Estimates for ideal, clean interfaces

## ilmenite-type CaSnO3(01-12)/orthorhombic Zn2SnO4(101) [spinel (111)] junction
ML-estimated r2SCAN+rVV10 results
work of interfacial separation: 1.72 J/m²

## F-43m CdS(110) on I-42d MgGeAs2(001)
ML-estimated r2SCAN+rVV10 results
work of interfacial separation: 1.05 J/m²

## hexagonal MoC(11-20)/cubic ThN(100) junction
ML-estimated r2SCAN+rVV10 results
work of interfacial separation: 2.68 J/m²

## Fm-3m Al(110) on I-42d MgSiAs2(101)
ML-estimated r2SCAN+rVV10 results
remark: this method failed a lab check: work of separation
work of interfacial separation: 1.12 J/m²

## cubic Ir(100)/perovskite KMgH3(110) junction
ML-estimated r2SCAN+rVV10 results
remark: this method failed a lab check: work of separation
work of interfacial separation: 2.37 J/m²

## D022 NbGa3(001)/cubic RuAl(111) junction
ML-estimated r2SCAN+rVV10 results
work of interfacial separation: 4.28 J/m²

## cementite-type Cr3C(011)/triclinic HfZrO4(001) [baddeleyite (001)] junction
ML-estimated r2SCAN+rVV10 results
remark: this method failed a lab check: work of separation
work of interfacial separation: 2.71 J/m²

## tetragonal Bi2O2Te(103)/trigonal Te(10-10) junction
ML-estimated r2SCAN+rVV10 results
work of interfacial separation: 0.36 J/m²

## Fm-3m Ca(110) on Pnma Pd3B(001)
ML-estimated r2SCAN+rVV10 results
work of interfacial separation: 2.81 J/m²

## orthorhombic W2C(101)/1T-PtTe2(0001) junction
ML-estimated r2SCAN+rVV10 results
work of interfacial separation: 2.23 J/m²

## half-Heusler YNiSb(110)/tetragonal HgCdTe2(100) [zincblende (110)] junction
ML-estimated r2SCAN+rVV10 results
work of interfacial separation: 1.71 J/m²

## cubic LaNi2(100)/cubic ScS(100) junction
ML-estimated r2SCAN+rVV10 results
work of interfacial separation: 1.77 J/m²

## monoclinic MoO2(10-1)/rhombohedral LaAlO3(0001) junction
ML-estimated r2SCAN+rVV10 results
remark: this method failed a lab check: work of separation
work of interfacial separation: 1.18 J/m²

## fcc Cu(111)/cubic LuRh2(110) junction
ML-estimated r2SCAN+rVV10 results
work of interfacial separation: 3.33 J/m²

## fcc Au(110)/tetragonal Zr3Te(101) junction
ML-estimated r2SCAN+rVV10 results
work of interfacial separation: 3.12 J/m²

## P21/m HfTe3(001) on P21/c As2S3(010)
ML-estimated r2SCAN+rVV10 results
remark: this method failed a lab check: work of separation
work of interfacial separation: 0.24 J/m²

## cubic ScPt(110)/cubic Li2AgSb(110) junction
ML-estimated r2SCAN+rVV10 results
remark: this method failed a lab check: work of separation
work of interfacial separation: 1.78 J/m²

## β-WP2(021)/monoclinic CaGa4O7(20-1) junction
ML-estimated r2SCAN+rVV10 results
remark: this method failed a lab check: work of separation
work of interfacial separation: 1.19 J/m²

## R-3m PtCoO2(01-12) on Immm RbO(001)
ML-estimated r2SCAN+rVV10 results
remark: this method failed a lab check: work of separation
work of interfacial separation: 0.57 J/m²

## rock-salt HoS(100)/cubic ZrRu(111) junction
ML-estimated r2SCAN+rVV10 results
work of interfacial separation: 2.55 J/m²

## orthorhombic YSi(010)/cubic InAs(111)A junction
ML-estimated r2SCAN+rVV10 results
remark: this method failed a lab check: work of separation
work of interfacial separation: 1.62 J/m²

## tetragonal TmOI(001)/rhombohedral RbYS2(11-20) junction
ML-estimated r2SCAN+rVV10 results
work of interfacial separation: 0.27 J/m²

## P21/m MoTe2(001) on P4/mbm YB4(100)
ML-estimated r2SCAN+rVV10 results
work of interfacial separation: 0.87 J/m²

## cubic TiW(110) [bcc (110)]/scheelite-type ZrGeO4(112) junction
ML-estimated r2SCAN+rVV10 results
remark: this method failed a lab check: work of separation
work of interfacial separation: 3.37 J/m²